Output of a DFT surrogate for real and hypothetical materials (not calculations):

ML-DFT-r2SCAN run on Sc2TiN3 [P-3m1, No. 164], (11-21) slab finished: r²SCAN ΔE_ads(O) = -0.63 eV
ML-RPBE run on Y5Te7 [C2/m, No. 12], (510) slab finished: RPBE-calculated oxygen adsorption energy ΔE_O* = -1.18 eV
ML-RPBE run on Sr6TiO8 [Fm-3m], (110) surface finished: RPBE-calculated oxygen adsorption energy ΔE_O* = 1.48 eV
ML-DFT-r2SCAN run on AlGaAg4Pd4Se [Cmc21, No. 36], (010) slab finished: r²SCAN ΔE_ads(F) = 0.15 eV
ML-DFT-r2SCAN run on MnSbCo14 [Cmmm, No. 65], (111) slab finished: r²SCAN ΔE_ads(H) = -0.66 eV
an ML model of the study of adsorption in HSE06+D4 (starting from r2SCAN's structures) run on Rh3Si [P63/mmc], (0001) surface finished: H adsorption energy (HSE06+D4) = -0.81 eV
ML-RPBE run on MnRhSe [P-62m], (11-21) surface finished: ΔE_CO* (RPBE) = -1.49 eV
an ML model of the study of adsorption in HSE06+D4 (starting from r2SCAN's structures) run on Pr3Ni3Cu [Cmcm], (021) surface finished: H adsorption energy (HSE06+D4) = -0.89 eV
ML-RPBE run on SrNi2InN [P-3m1, No. 164], (10-11) slab finished: ΔE_CO* (RPBE) = -1.65 eV
an ML model of the study of adsorption in HSE06 (starting from r2SCAN's structures) run on Al5Tl2Sn2Se5 [P21/c, No. 14], (100) slab finished: H adsorption energy (HSE06) = 0.35 eV
ML-DFT-r2SCAN run on AuSn5Ge [Pm, No. 6], (010) slab finished: r²SCAN ΔE_ads(O) = 0.30 eV
ML-RPBE run on Sr2FeIr [R3m, No. 160], (0001) slab finished: ΔE_OH* (RPBE) = -1.83 eV
ML-RPBE run on CsZr6Se8 [Pmmn, No. 59], (010) slab finished: ΔE_COOH* (RPBE) = -0.38 eV
ML-RPBE run on MnNi2Pt3 [Pmmm, No. 47], (113) slab finished: ΔE_CO* (RPBE) = -1.49 eV
ML-RPBE run on Ni5InAl4 [P4/mmm, No. 123], (110) slab finished: RPBE-calculated oxygen adsorption energy ΔE_O* = -0.34 eV
ML-DFT-r2SCAN run on Pt3Ga [Imm2], (010) surface finished: r²SCAN ΔE_ads(H) = -0.62 eV
ML-RPBE run on BaTi10S16 [P-1, No. 2], (001) slab finished: RPBE-calculated hydrogen adsorption energy ΔE_H* = 0.21 eV
an ML model of the study of adsorption in HSE06 (starting from r2SCAN+rVV10's structures) run on AsRh [Pmma, No. 51], (001) slab finished: H adsorption energy (HSE06) = -0.15 eV
ML-DFT-r2SCAN run on MoNi [Pmma, No. 51], (221) slab finished: r²SCAN ΔE_ads(O) = -1.66 eV
ML-DFT-r2SCAN run on Sc4CuHg3Au [P-3m1], (0001) surface finished: r²SCAN ΔE_ads(H) = -0.28 eV
an ML model of the study of adsorption in HSE06 (starting from r2SCAN's structures) run on SmMg3P [P4mm], (100) surface finished: energy of adsorption of H2O from the Heyd–Scuseria–Ernzerhof (HSE06) functional = -0.84 eV
ML-RPBE run on MnNi2GdSb2 [I-42d, No. 122], (101) slab finished: RPBE-calculated carbon adsorption energy ΔE_C* = 2.54 eV
ML-RPBE run on V2CoPt2 [I4/mmm, No. 139], (105) slab finished: RPBE-calculated nitrogen adsorption energy ΔE_N* = -1.40 eV
an ML model of the study of adsorption in HSE06+D4 (starting from r2SCAN's structures) run on TiCuAu [I4mm, No. 107], (001) slab finished: ΔE_ads(CO) at the HSE06-D4 level = -1.48 eV